A fitted model's guesses for materials that may not exist

Al3TlCr4F24 in P-1 / ML-r2SCAN+U+rVV10 / rigidity modulus 41.8 GPa
Sc in P6/mmm, dilute Ca solute / ML-r2SCAN / solution energy relative to the elemental solute 0.86 eV
junction between KTaO3 and LaScO3 (substrate: InScO3(001)) / an ML model of a dielectric-dependent hybrid+SOC (remark: this method failed a lab check) / valence band offset ΔEv (positive if lower in the second layer) -0.01 eV
tetragonal Li2CaSiS4 in I-42m, no. 121, P_S / ML-r2SCAN with HSE06 band edges (remark: further charges may be stable) / donor level (0/+) above Ev 1.15 eV